Machine-learning estimates, not calculations

When Pm3̄m NiAl(110) on top of Fm3̄m Rb₂O(110) is calculated with ML-r2SCAN+rVV10 (remark: this method failed a lab check: work of separation), the work of separation is 1.5 J/m^2.
When Fm3̄m Ir₂P(111) on top of I4₁/amd ZrSiO₄(100) is calculated with ML-r2SCAN+rVV10 (remark: this method failed a lab check: work of separation), the work of separation is 0.9 J/m^2.
We ran ML-r2SCAN+rVV10 on I41/amd ZrSiO4(100) on Fm-3m K2PdCl6(111) and found that its work of separation is 0.5 J/m^2.
When Pm3̄n Mo₃Ga(110) on top of Pnma Co₂Si(001) is calculated with ML-r2SCAN+rVV10, the work of separation is 4.9 J/m^2.
When Zn(0001)/In₂O₃(112̄0) (corundum type) is calculated with ML-r2SCAN+rVV10 (remark: this method failed a lab check: a work of adhesion's change between two substrates), the work of separation is 0.9 J/m^2.
When R-3m KNdTe2(10-14) on I-42d SiO2(101) is calculated with ML-r2SCAN+rVV10, the work of separation is 1.6 J/m^2.
When Pnma SrH₂(100) on top of I4/mmm KrF₂(101) is calculated with ML-r2SCAN+rVV10, the work of separation is 5.2 J/m^2.
We ran ML-r2SCAN+rVV10 on Fd3̄m YRh₂(111) on top of Pm3̄m ScRh₃(100) and found that its work of separation is 4.1 J/m^2.
We ran ML-r2SCAN+rVV10 on R3̄m PdCoO₂(0001) on top of Pm3̄m YZn(111) and found that its work of separation is 4.9 J/m^2.
We ran ML-r2SCAN+rVV10 on Fm3̄m Fe₃Al(100) on top of Pnnm Pd₂B(010) and found that its work of separation is 3.9 J/m^2.
We ran ML-r2SCAN+rVV10 on Fm3̄m Co₂MnSn(111) on top of Pm3̄m ZrRu(110) and found that its work of separation is 4.3 J/m^2.
We ran ML-r2SCAN+rVV10 on Pd(111)/C40-structured NbSi₂(112̄1) (remark: this method has passed no lab check, and failed one on pairs that react) and found that its work of separation is 4.5 J/m^2.